ML-r2SCAN+rVV10 gives Al0.73B0.21Si0.06O1.23N0.2 glass (remark: a learned potential made the glass) a density ρ of 2.89 g/cm^3. ML-r2SCAN+rVV10 predicts that a-In-Ge-Ga-Pb-O (cation ratio In:Ge:Ga:Pb = 40:23:19:18) (remark: a learned potential made the glass) has a density ρ of 6.26 g/cm^3. ML-r2SCAN+rVV10 predicts that a-Si27.1B11.3Al2O30.4N29.2 (remark: a learned potential made the glass) has a density ρ of 2.50 g/cm^3. ML-r2SCAN predicts that molybdenum-tungsten-yttrium amorphous alloy (53 at.% Mo, 32 at.% W and 15 at.% Y) (remark: a learned potential made the glass) has a density ρ of 11.24 g/cm^3. ML-r2SCAN+rVV10 gives a-Al-Bi-Zn-O (cation ratio Al:Bi:Zn = 59:25:16) (remark: a learned potential made the glass) a density ρ of 5.34 g/cm^3. ML-r2SCAN gives amorphous Fe40B51Co9 (remark: a learned potential made the glass) a density ρ of 6.69 g/cm^3. ML-r2SCAN+rVV10 predicts that amorphous As10Ba4Se86 (remark: a learned potential made the glass) has a density ρ of 4.37 g/cm^3. ML-r2SCAN+rVV10 gives amorphous B58Si42 oxynitride with 46% N (remark: a learned potential made the glass) a density ρ of 2.21 g/cm^3. ML-r2SCAN+rVV10 predicts that amorphous Al73Ga27 oxide (remark: a learned potential made the glass) has a density ρ of 3.75 g/cm^3. ML-r2SCAN+rVV10 predicts that a-Si-P-Ge-O (cation ratio Si:P:Ge = 47:39:14) (remark: a learned potential made the glass) has a density ρ of 2.59 g/cm^3. ML-r2SCAN+rVV10 predicts that a-Sn-B-Al-O (cation ratio Sn:B:Al = 54:32:14) (remark: a learned potential made the glass) has a density ρ of 5.05 g/cm^3. ML-r2SCAN+rVV10 predicts that amorphous Hf62Al24Zr14 oxide (remark: a learned potential made the glass) has a density ρ of 7.75 g/cm^3. ML-r2SCAN predicts that zirconium-copper-germanium amorphous alloy (68 at.% Zr, 24 at.% Cu and 8 at.% Ge) (remark: a learned potential made the glass) has a density ρ of 6.90 g/cm^3. ML-r2SCAN+rVV10 gives amorphous tantalum-arsenic-selenium (34 at.% Ta, 21 at.% As and 45 at.% Se) (remark: a learned potential made the glass) a density ρ of 8.05 g/cm^3. ML-r2SCAN predicts that amorphous bismuth-cobalt-molybdenum-nitrogen (71 at.% Bi, 11 at.% Co, 5 at.% Mo and 13 at.% N) (remark: a learned potential made the glass) has a density ρ of 8.50 g/cm^3. ML-r2SCAN+rVV10 predicts that amorphous germanium-arsenic-antimony-tellurium (10 at.% Ge, 26 at.% As, 14 at.% Sb and 50 at.% Te) (remark: a learned potential made the glass) has a density ρ of 5.49 g/cm^3. ML-r2SCAN+rVV10 predicts that a-Si25.7Al12.1O47.9N14.3 (remark: a learned potential made the glass) has a density ρ of 2.68 g/cm^3. ML-r2SCAN predicts that iron-cobalt-boron amorphous alloy (58 at.% Fe, 24 at.% Co and 18 at.% B) (remark: a learned potential made the glass) has a density ρ of 7.66 g/cm^3. ML-r2SCAN+rVV10 gives amorphous P16Sb84 (remark: a learned potential made the glass) a density ρ of 5.76 g/cm^3. ML-r2SCAN predicts that amorphous magnesium-silicon-nitrogen (24 at.% Mg, 7 at.% Si and 69 at.% N) (remark: a learned potential made the glass) has a density ρ of 2.87 g/cm^3. ML-r2SCAN+rVV10 predicts that a-Sr-Ge-O (cation ratio Sr:Ge = 70:30) (remark: a learned potential made the glass) has a density ρ of 4.56 g/cm^3. ML-r2SCAN+rVV10 predicts that a-Ga31.6Ca16.3O29.2N22.9 (remark: a learned potential made the glass) has a density ρ of 4.42 g/cm^3. ML-r2SCAN+rVV10 gives a-Si36.7P3.2O17.4N42.7 (remark: a learned potential made the glass) a density ρ of 2.91 g/cm^3. ML-r2SCAN+rVV10 gives amorphous germanium-tellurium-selenium (8 at.% Ge, 81 at.% Te and 11 at.% Se) (remark: a learned potential made the glass) a density ρ of 5.49 g/cm^3.